bilayer Ta2AgTe6 by ML-r2SCAN+rVV10 (remark: this method failed a lab check) => separation work 0.364 J/m²
Y3Ru2Cd [P4/mmm] by ML-r²SCAN => formation energy per atom -0.37 eV per atom